formula & functional & remark & valence offset (film less substrate) [eV] \\
\hline
GeSb$_2$Te$_4$(0001) on top of Ba$_4$As$_2$O(001) & ML-r2SCAN+rVV10 with HSE06 band edges & - & -0.05 \\
SnF$_4$(001) on top of KZnF$_3$(100) & ML-r2SCAN+rVV10 with HSE06 band edges & - & -4.17 \\
CaS(100) on top of Ga$_2$Te$_5$(121), lattice match 2 & ML-r2SCAN+rVV10 with HSE06 band edges & - & -0.80 \\
Cu$_3$PSe$_4$(010) on top of Bi$_4$Si$_3$O$_{12}$(110) & ML-r2SCAN+rVV10 with HSE06 band edges & - & 2.41 \\
SrF$_2$(110) on top of MnF$_2$(110) & ML-r2SCAN+rVV10 with HSE06 band edges & - & -3.20 \\
Ca$_2$V$_2$O$_7$(001) on top of Ba$_5$Nb$_4$O$_{15}$(0001) & ML-r2SCAN+rVV10 with HSE06 band edges & - & -0.33 \\
rhombohedral Al$_2$O$_3$(0001) on top of AgI(110) & ML-r2SCAN+rVV10 with HSE06 band edges & - & -1.64 \\
MgAl$_2$O$_4$(110) on top of TiO$_2$(101) [I4$_1$/amd], lattice match 2 & ML-r2SCAN+rVV10 with HSE06 band edges & - & 0.05 \\
Pnma GdAlO3(100) on Fm-3m NaCl(100) & ML-r2SCAN+rVV10 with HSE06 band edges & 4f levels left out & 0.52 \\
R-3m CuGaO2(01-12) on F-43m CdS(110), fit 2 & ML-r2SCAN+rVV10 with HSE06 band edges & - & 0.60 \\
cubic GeTe(100) on top of Sr$_2$ZnN$_2$(001), lattice match 2 & ML-r2SCAN+rVV10 with HSE06 band edges & - & 0.15 \\
NdSF(001) on top of SiC$_2$N$_4$(100) & ML-r2SCAN+rVV10 with HSE06 band edges & 4f levels left out & 0.28 \\
PbCl$_2$(100) on top of AgInS$_2$(110) & ML-r2SCAN+rVV10 with HSE06 band edges & - & -1.68 \\
AlInP$_2$(100) [zincblende (110)] on top of hexagonal CdS(10$\bar{1}$0) & ML-r2SCAN+rVV10 with HSE06 band edges & - & 0.74 \\
CaF$_2$(110) on top of perovskite CaSnO$_3$(010) & ML-r2SCAN+rVV10 with HSE06 band edges & - & -2.59 \\
CuInS$_2$(101) on top of Bi$_4$Ge$_3$O$_{12}$(100) & ML-r2SCAN+rVV10 with HSE06 band edges & - & 2.14 \\
Sr$_2$SnS$_4$(100) on top of PbSe(110) & ML-r2SCAN+rVV10 with HSE06 band edges & - & -1.81 \\
CaSe(100) on top of InGa$_3$N$_4$(010) [wurtzite (11-20)] & ML-r2SCAN+rVV10 with HSE06 band edges & - & 0.26 \\
LiI(100) on top of CuInS$_2$(110), lattice match 2 & ML-r2SCAN+rVV10 with HSE06 band edges & - & -0.99 \\
CsF(100) on top of Cu$_2$ZnSiTe$_4$(001) & ML-r2SCAN+rVV10 with HSE06 band edges & - & -4.00 \\
KMgH$_3$(100) on top of cubic PbTiO$_3$(100) & ML-r2SCAN+rVV10 with HSE06 band edges & - & 0.38 \\
MgO(100) on top of BaNb$_2$O$_6$(021) & ML-r2SCAN+rVV10 with HSE06 band edges & - & 1.08 \\
AgGaS$_2$(101) on top of monoclinic Ga$_2$O$_3$(100) & ML-r2SCAN+rVV10 with HSE06 band edges & - & 2.40 \\
P21/c La2SiO5(10-1) on Pnma Ca2Si(001) & ML-r2SCAN+rVV10 with HSE06 band edges & - & -4.61 \\